Approximate values from a learned model for known or invented materials (not calculations):

We ran ML-DFT (r2SCAN) on Na2InIrS4 (P-4m2) and found that its hole effective mass is 1.34 m0.
When RbCuGeTeS$_2$ (C2/c) is calculated with ML-r2SCAN+rVV10, the hole effective mass is 1.19 m0.
We ran ML-r2SCAN+rVV10 on C$_{14}$H$_{12}$CdN$_6$O$_2$S$_2$ (P2$_1$/c) and found that its hole effective mass is 7.0 m0.
We ran ML-r2SCAN+rVV10 on Sc(NO$_3$)$_3$·5H$_2$O (P$\bar{1}$) and found that its hole effective mass is 29.8 m0.
When Rb$_2$U$_3$SnO$_{12}$ (R$\bar{3}$m) is calculated with ML-DFT (r2SCAN), the hole effective mass is 2.75 m0.
When Ag$_5$GaO$_4$ (Pmmn) is calculated with ML-DFT (r2SCAN), the hole effective mass is 1.53 m0.
When BeZnSi$_2$P$_4$ (I$\bar{4}$2m) is calculated with ML-DFT (r2SCAN), the hole effective mass is 0.43 m0.
We ran ML-DFT (r2SCAN) on PtPa$_2$O$_6$ (Pnnm) and found that its hole effective mass is 2.16 m0.
We ran ML-r2SCAN+rVV10 on Ba2HgZrTe5 (C2/c) and found that its hole effective mass is 0.55 m0.
We ran ML-r2SCAN+rVV10 on C$_{11}$H$_8$HgI$_3$N$_3$O (C2/m) and found that its hole effective mass is 2.47 m0.
When TeSeO (P2$_1$/m) is calculated with ML-r2SCAN+rVV10, the hole effective mass is 0.84 m0.
We ran ML-HSE06 with spin-orbit coupling where it matters, averaged at 300 K, over all directions on In$_4$SnAs$_2$Te (I$\bar{4}$2m) and found that its direction-averaged hole mass from HSE06 is 0.38 m0.
We ran ML-r2SCAN+rVV10 on NaCuIn2Te4 (I-4) and found that its hole effective mass is 0.73 m0.
We ran ML-DFT (r2SCAN) on C$_{16}$H$_{16}$O$_{14}$U (P$\bar{1}$) and found that its hole effective mass is 11.2 m0.
When Zn$_3$GaSn$_3$N$_7$ (I4$_1$/acd) is calculated with ML-r2SCAN+rVV10, averaged at 300 K, the ⟨m$_h$*⟩ is 1.23 m0.
We ran ML-DFT (r2SCAN) on Ca12Sn3GeO24 (P21/c) and found that its hole effective mass is 8.2 m0.
When Ba2Mg3BeSn3O12 (P-31m) is calculated with ML-DFT (r2SCAN), the hole effective mass is 3.4 m0.
When RbInAl$_2$Br$_8$ (R$\bar{3}$) is calculated with ML-r2SCAN+rVV10, the hole effective mass is 4.3 m0.
When Mn2H10ClN2O2P (P21) is calculated with ML-r2SCAN+rVV10, the hole effective mass is 12.5 m0.
When Se$_2$CdAsP (Cmc2$_1$) is calculated with ML-r2SCAN+rVV10, the hole effective mass is 0.71 m0.
We ran ML-r2SCAN+rVV10 on C$_{21}$H$_{13}$CdNTe$_4$ (P$\bar{1}$) and found that its hole effective mass is 2.97 m0.
We ran ML-r2SCAN+rVV10 on K$_3$Ba$_2$TaO$_6$ (C2/m) and found that its hole effective mass is 4.0 m0.
We ran ML-r2SCAN+rVV10 on C14H20Bi2O4 (P1) and found that its hole effective mass is 3.8 m0.
When CuGaIBr$_3$ (P1) is calculated with ML-r2SCAN+rVV10, the hole effective mass is 3.7 m0.